Calculated results with some random noise added

At the approximate r²SCAN level, interstitial Mo (Mo_i) diffusion in θ-Al2O3 (doubly positive, unpaired electrons: 2) shows an energy barrier for migration along [0 1 0] of 1.26 eV.
According to approximate r²SCAN, N migration by the interstitial mechanism in SiC (space group P63mc) (4H, charge 0, unpaired electrons: 1) has an energy barrier for migration within the (0 0 1) plane of 2.65 eV.
At the approximate r²SCAN level, migration of the S_O–V_O pair in bixbyite In2O3 (doubly positive) shows a 3D migration barrier of 2.7 eV.